Estimates from a network trained on simulations for real and hypothetical materials (not calculations).

Q: What does ML-r2SCAN+rVV10 give for Be4SbAsI2 (I-42m) (temperature: 300)?
A: The r2SCAN-BTE orientationally averaged lattice thermal conductivity at 300 K in the isotopically pure limit is 13.5 W/m-K.

Q: What does ML-r2SCAN meta-GGA give for MgZnS2 (P-4m2)?
A: The r2SCAN-BTE orientationally averaged lattice thermal conductivity at 300 K in the isotopically pure limit is 19.0 W/m-K.

Q: What does ML-r2SCAN+rVV10 give for Ga2SnS (I-42d)?
A: The r2SCAN-BTE orientationally averaged lattice thermal conductivity at 300 K in the isotopically pure limit is 6.6 W/m-K.

Q: What does ML-r2SCAN+rVV10 give for TlNbI6 (R3) (at T = 300 K)?
A: The isotope-pure lattice thermal conductivity (LTC) is 0.38 W/m-K.

Task: estimate the ML-r2SCAN meta-GGA result for TlFe3TeS4 (P-1) (at 300 K).
Answer: isotope-pure lattice thermal conductivity (LTC) 0.64 W/m-K

Q: What does ML-r2SCAN meta-GGA give for Cs2PbCuF6 (Fm-3m) (at T = 300 K)?
A: The isotope-pure lattice thermal conductivity (LTC) is 1.14 W/m-K.

Q: What does ML-r2SCAN+rVV10 give for Na2ZnSe2 (Ibam)?
A: The r2SCAN-BTE orientationally averaged lattice thermal conductivity at 300 K in the isotopically pure limit is 1.21 W/m-K.

Task: estimate the ML-r2SCAN meta-GGA result for Mg3SeS2 (P-3m1) (temperature: 300).
Answer: r2SCAN-BTE orientationally averaged lattice thermal conductivity at 300 K in the isotopically pure limit 5.8 W/m-K

Task: estimate the ML-r2SCAN meta-GGA result for PtMg2O4 (Fd-3m).
Answer: r2SCAN-BTE orientationally averaged lattice thermal conductivity at 300 K in the isotopically pure limit 28.3 W/m-K

Task: estimate the ML-r2SCAN meta-GGA result for Cs2NC2 (P-3m1) (at 300 K).
Answer: isotope-pure lattice thermal conductivity (LTC) 1.77 W/m-K

Task: estimate the ML-r2SCAN meta-GGA result for Y2TiGeSb2O12 (P-1) (temperature: 300).
Answer: r2SCAN-BTE orientationally averaged lattice thermal conductivity at 300 K in the isotopically pure limit 5.1 W/m-K

Task: estimate the ML-r2SCAN meta-GGA result for Ba2AmTaO6 (R-3) (at T = 300 K).
Answer: isotope-pure lattice thermal conductivity (LTC) 1.55 W/m-K